Estimated by a model fitted to DFT

monoclinic HfO2, F replacing an O atom paired with a C_i interstitial; ML-estimated HSE06; complex binding energy, F_O(+1) + C_i(-2) → F_O–C_i(-1) 0.98 eV
TaC in Fm-3m, substitutional K on the Ta sublattice diffusing with a Ta vacancy, rock-salt; ML-estimated r2SCAN; long-range migration barrier 4.63 eV
w-AlN, substitutional Te on the N site immediately neighbouring the Mg_Al substitutional defect; ML-HSE06; binding energy for Mg_Al(0) + Te_N(+3) → Mg_Al–Te_N(+3) 2.19 eV
rutile TiO2 in P42/mnm, O on Ti's site next to Ta on Ti's site; estimated HSE06 (remark: shallow levels aren't counted); +2/+1 thermodynamic level (from VBM) 1.07 eV
wurtzite GaN in P63mc, one Li atom in place of a host Ga atom in the first coordination shell of K at an interstitial site; surrogate HSE06; association energy for Li_Ga(-1) + K_i(+1) → Li_Ga–K_i(0) 1.21 eV
bixbyite In2O3, Cr_i-N_i complex; ML-HSE06; binding energy associated with Cr_i(+2) + N_i(0) → Cr_i–N_i(+2) 1.43 eV
Sc2O3 in Ia-3, Nb on Sc moving with a neighbouring V_Sc with charge -1, bixbyite; ML-predicted r2SCAN; migration enthalpy 3.35 eV
hexagonal La2O3, B on La's site next to In on La's site; ML-predicted HSE06; reaction energy gain for B_La(+2) + In_La(+1) → B_La–In_La(+3) 0.48 eV
monoclinic ZrO2 in P21/c, nearest-neighbor pair of a Mn_i interstitial and an extra, interstitial copper atom; estimated HSE06 (remark: shallow levels aren't counted); energy of the +1/0 transition above the valence band top 4.2 eV
diamond, H_C-P_C complex; ML-predicted HSE06 (remark: shallow levels aren't counted); location of ε(0/-2) above the valence band edge 3.07 eV
LiTaO3 in R3c, interstitial Ru atom in the +2 charge state, rhombohedral; ML-predicted r2SCAN; activation energy for migration 2.2 eV
bromellite (BeO), single C atom replacing Be in the first coordination shell of Si at a site normally held by O; surrogate HSE06; defect-pair binding energy for C_Be(+2) + Si_O(+2) → C_Be–Si_O(+4) 0.52 eV
4H-SiC, Au_Si-Ni_i complex; ML-predicted HSE06; binding energy for E_F pinned at the conduction band's bottom 0.84 eV
MoS2 in P63/mmc, antimony migration by the interstitial mechanism, bulk 2H, charge +3; ML-estimated HSE06; hopping barrier for long-range diffusion 1.44 eV
cubic Y2O3 in Ia-3, S_O-Mn_i complex; ML-HSE06 (remark: shallow levels aren't counted); ε(+3/+2) − E_V 1.77 eV
zinc-blende ZnSe, interstitial Si in charge state +1; surrogate HSE06; migration barrier 0.75 eV
α-quartz GeO2 in P3121, complex of the Te_O substitutional defect and the F-on-O substitution at nearest-neighbour separation; ML-predicted HSE06 (remark: shallow levels aren't counted); +3/+2 level, VBM-referenced 0.73 eV
diamond cubic Si in Fd-3m, interstitial H next to interstitial vanadium (V, which isn't a vacancy); surrogate DFT-HSE06; binding energy (positive if they attract) (between neutral defects) 2.19 eV
Cu2O in Pn-3m, Nb_Cu substitutional defect as a nearest neighbour of Y at a site normally held by Cu; ML-predicted HSE06 (remark: shallow levels aren't counted); ε(+4/+3) − E_V 0.12 eV
sinoite (Si2N2O), nearest-neighbour configuration of B on the Si sublattice and Mg occupying one Si site; estimated HSE06; binding energy when E_F lies at the valence band's top 1.06 eV
α-quartz SiO₂ in P3₂21, interstitial vanadium paired with Hf substituting for Si; ML-estimated DFT-HSE06; pair binding energy for Hf_Si⁰ + vanadiumᵢ⁺² ⇌ (Hf_Si–vanadiumᵢ)⁺² (energy released on pairing) 0.23 eV
zinc-blende GaP, 1NN complex of As at a site normally held by Ga with S substituting for P; ML-estimated HSE06 (remark: shallow levels aren't counted); E(+1/-1) − E_VBM 2.22 eV
alpha-Al2O3, Ca on the Al sublattice immediately neighbouring a single Re atom replacing Al; ML-HSE06 (remark: shallow levels aren't counted); thermodynamic charge transition level (-2/-3) from the valence band 7.81 eV
wurtzite ZnO, hafnium atom occupying a zinc site beside fluorine on the oxygen site; surrogate HSE06; binding energy (positive if they attract) (F_O(+1) + Hf_Zn(+2) + 2 e⁻ → F_O–Hf_Zn(+1)) -0.76 eV
In0.5Ga0.5As, with In and Ga in alternate (001) planes (the real alloy is mostly random), Hf on the In site next to a Cl interstitial; ML-predicted HSE06; binding energy (positive if they attract) (Fermi level at the valence band's top) 0.1 eV
zinc-blende ZnS, Ca_Zn-Fe_Zn pair; ML-HSE06 (remark: shallow levels aren't counted); ε(+1/0) above the valence band maximum 0.63 eV
zinc-blende AlAs in F-43m, first-neighbour pair formed by an interstitial C atom and the Br_As substitutional defect; ML-HSE06; binding energy (attraction positive) for Br_As(+2) + C_i(-1) → Br_As–C_i(+1) 1.49 eV
hafnon (HfSiO4), nearest-neighbour pair of Be on the Hf sublattice and an extra Hf atom between lattice sites; estimated HSE06; binding energy (positive if they attract) (Fermi level at mid-gap) 4.97 eV
2H-WS2, Mo replacing a W atom beside Mo at a W site; ML-predicted HSE06; E_B (neutral) -0.17 eV
beta-Ga2O3 in C2/m, Ga vacancy next to a Mn atom at an interstitial site; ML-HSE06; fixed-charge binding energy for v_Ga(-2) + Mn_i(+2) → v_Ga–Mn_i(0) 4.59 eV
BAs in F-43m, substitutional Mo on the B sublattice diffusing with a B vacancy carrying total charge +2, zinc-blende; estimated HSE06; migration energy 4.13 eV
TiSi2 in Fddd, B migration by the vacancy mechanism, C54, on Ti's site, paired with a vacancy of Ti; ML-predicted r2SCAN; migration enthalpy 3.25 eV